| compound | symmetry | case | method | remark | formation energy at the VBM for charge state +2 [eV] |
|---|---|---|---|---|---|
| SrS2 | Pnma | S vacancy, in the growth that favours it most | ML-r2SCAN with HSE06 band edges | further charges may be stable | 0.77 |
| Ba3In2P4 | C2/c | Ge on P's site, in the growth that favours it most | ML-r2SCAN+rVV10 with HSE06 band edges | further charges may be stable | 1.08 |
| hafnium(IV) oxide (HfO2) | Pbcn | V_Hf, defect formation energy minimized over growth conditions | ML-r2SCAN with HSE06 band edges | further charges may be stable | 5.54 |
| Bi6HfO8(PO4)2 | C2 | C_O, defect formation energy minimized over growth conditions | ML-r2SCAN with HSE06 band edges | further charges may be stable | 0.63 |
| Cs4SnGeSe6 | P-43m | Cs on Se's site, in the growth that favours it most | ML-r2SCAN with HSE06 band edges | further charges may be stable | -0.13 |
| Fr2NaErCl6 | Fm-3m | O_Cl, defect formation energy minimized over growth conditions | ML-r2SCAN+rVV10 with HSE06 band edges | further charges may be stable | 0.71 |
| Zn3Mo2O9 | P21/m | Cr on Zn's site, in the growth that favours it most | ML-r2SCAN with HSE06 band edges | further charges may be stable | -2.97 |
| C12H17N3O7 | P-1 | H vacancy, in the growth that favours it most | ML-r2SCAN with HSE06 band edges | further charges may be stable | 0.25 |
| KLiBaMgP2 | Pmma | V_P, defect formation energy minimized over growth conditions | ML-r2SCAN with HSE06 band edges | further charges may be stable | -0.64 |
| CuGePS | Pca2_1 | V_S, defect formation energy minimized over growth conditions | ML-r2SCAN+rVV10 with HSE06 band edges | further charges may be stable | 1.92 |
| MgHg4S5 | I-4 | S on Hg's site, in the growth that favours it most | ML-r2SCAN+rVV10 with HSE06 band edges | further charges may be stable | 0.55 |
| stannite CuZn2InSe4 | - | Cr_Zn, defect formation energy minimized over growth conditions | ML-r2SCAN with HSE06 band edges | further charges may be stable | 0.70 |
| SrLaAgSe2S | Cmcm | Dy on La's site, in the growth that favours it most | ML-r2SCAN+rVV10 with HSE06 band edges | further charges may be stable | 0.92 |
| HgAl2Te4 | P4/nbm | V_Te, defect formation energy minimized over growth conditions | ML-r2SCAN+rVV10 with HSE06 band edges | further charges may be stable | 0.95 |
| PbGeS3 | C2/m | Pb_Ge, defect formation energy minimized over growth conditions | ML-r2SCAN+rVV10 with HSE06 band edges | further charges may be stable | 0.82 |
| niobium trisulphide (NbS3) | P2_1/m | N_S, defect formation energy minimized over growth conditions | ML-r2SCAN+rVV10 with HSE06 band edges | further charges may be stable | 1.61 |